# ML estimates for real and hypothetical materials (not simulated directly)

Calculations on Al$_{16}$Ni$_5$Ge$_4$Pd$_{15}$ (Pc, #7) with ML-DFT (r2SCAN) yield an estimated band gap of 0.00 eV. With ML-DFT (r2SCAN), we obtain for gold containing dissolved chromium at 500 kelvin a free energy of segregation to grain boundaries of -0.09 eV. With an ML model of the study of a defect (r2SCAN, against HSE06's band edges), we obtain for Mg at the Al position (Mg$_{\mathrm{Al}}$) in alumina (C2/m, #12) (remark: further charges may be stable) a defect's formation energy in mid-gap, under the growth that favours it of -0.11 eV. Calculations on FeCsI$_3$ (Pnma, #62) with ML-r2SCAN+U+rVV10 and PBEsol+U yield a static permittivity of 8.8. With ML-DFT (r2SCAN), we obtain for S and Ti on each other's sites in Pa2TiS3 (P1) (charge: 0) an energy to exchange two nearby atoms of 3.93 eV. With ML-r2SCAN with HSE06 band edges, we obtain for TaMoN on GaN(0001) (remark: this method failed a lab check) an electron barrier of 0.63 eV. With ML-DFT (r2SCAN), we obtain for largely disordered HfPb on amorphous ZrO2 with 7 O/nm² between them (remark: a learned potential made the glass) a unrelaxed work of separation of 3.90 J/m². With ML-r2SCAN+rVV10, we obtain for Ba2SnSe2S2 (P21/m) an estimated band gap of 2.10 eV. With ML-r2SCAN with HSE06 band edges, we obtain for Nb$_3$Os on AlGaAs$_2$(110) (remark: this method failed a lab check) an electron barrier of 0.73 eV. With ML-r2SCAN+rVV10 with HSE06 band edges, we obtain for Pnma CaTiO3(010) on F-43m GaAs(110) a valence offset (film less substrate) of -3.05 eV. With ML-DFT (r2SCAN), we obtain for the (012) facet of ordered Ba$_{0.5}$Ca$_{0.5}$CO$_3$ (P2$_1$/m, #11) an ionization energy of 5.78 eV. Calculations on CaSnO3/KNb0.5Sb0.5O3 on BaSnO3(001) with an ML model of a dielectric-dependent hybrid + spin-orbit coupling (remark: this method failed a lab check) yield a hole barrier from the first layer into the second of -0.41 eV. Calculations on single-layer arsenene/Pd(111) with ML-r2SCAN+rVV10 with HSE06 band edges (remark: this method failed a lab check) yield an electron barrier of 0.99 eV. Calculations on Hf2AgAsSi (P63/mmc) with ML-DFT (r2SCAN) yield a shear modulus of 54 GPa. With ML-r2SCAN+rVV10, we obtain for melt-quenched amorphous 82.7SnO$_2$–11.7Ga$_2$O$_3$–5.6ZrO$_2$ (mol%) (remark: a learned potential made the glass) a Young's modulus of 131 GPa. With ML-DFT (r2SCAN), we obtain for a dilute N solute in Ga (I41/amd) a heat of solution from its element of 1.26 eV.